Estimated by a model fitted to DFT

| crystal | method | remark | result |
|---|---|---|---|
| Re(0001)/MoB(112) (α-MoB structure) | surrogate r2SCAN+rVV10 | this method has passed no lab check, and failed one on pairs that react | separation work 4.93 J/m² |
| L12 ThRh3(111)/cubic LaCd(111) interface | surrogate r2SCAN+rVV10 | - | ideal work of separation (W_sep) 3.21 J/m² |
| Fe(110)/BeAl2O4(101) (olivine structure) | surrogate r2SCAN+rVV10 | this method failed a lab check: a work of adhesion's change between two substrates | separation work 1.5 J/m² |
| P63/mmc Ti2GaN(0001) on Pm-3m ScAl3(111) | surrogate r2SCAN+rVV10 | - | ideal work of separation (W_sep) 4.41 J/m² |
| cubic InP(100)/orthorhombic LaOS(201) interface | surrogate r2SCAN+rVV10 | - | ideal work of separation (W_sep) 1.04 J/m² |
| cubic Pd3Sn(111)/monoclinic MoO2(10-1) interface | surrogate r2SCAN+rVV10 | - | ideal work of separation (W_sep) 1.19 J/m² |
| orthorhombic Co2Si(100)/monoclinic Hf2Te(100) interface | surrogate r2SCAN+rVV10 | - | ideal work of separation (W_sep) 3.26 J/m² |
| Im-3m Fe(110) on P-421m AgYTe2(001) | surrogate r2SCAN+rVV10 | this method failed a lab check: work of separation | ideal work of separation (W_sep) 1.61 J/m² |